Task: estimate the ML-DFT-r2SCAN result for orthorhombic BaCoGa$_{2}$ (space group Cmcm, orthorhombic).
Answer: bulk modulus K 48.2 GPa